Parameter used for Sm2HoGaTeO5 — ML-estimated band gap: 0.82 eV